Values estimated by a neural network for materials that may not exist.

Formula & Space group & Theory & Pugh's ratio B/G \\
\hline
Ca$_{8}$Sb$_{3}$P$_{9}$Pd$_{6}$Rh$_{18}$ & #152 & ML-DFT (r2SCAN) & 2.77 \\
C$_{14}$H$_{14}$MnN$_{10}$ & #2 & ML-r2SCAN+rVV10 & 2.68 \\
LuBiO$_{3}$ & #51 & ML-DFT (r2SCAN) & 2.04 \\
AlMg$_{11}$La & #12 & ML-DFT (r2SCAN) & 1.28 \\
Ga$_{2}$Au$_{2}$IrCa & #164 & ML-DFT (r2SCAN) & 2.46 \\
Ga$_{3}$CdCrS$_{7}$ & #156 & ML-DFT (r2SCAN) & 1.87 \\
AgSbPd$_{2}$PtRh & #99 & ML-DFT (r2SCAN) & 3.53 \\
ZnW$_{3}$V$_{2}$Ti$_{2}$ & #99 & ML-DFT (r2SCAN) & 3.10 \\
Y4Al2InSn & P4/mmm & ML-DFT (r2SCAN) & 2.46 \\
BaSbTe & #62 & ML-r2SCAN+rVV10 & 1.83 \\
Rh$_{3}$Fe$_{4}$GaNb$_{4}$Th$_{2}$ & #13 & ML-DFT (r2SCAN) & 3.10 \\
BaAu6Ga2 & P4/mmm & ML-DFT (r2SCAN) & 4.46 \\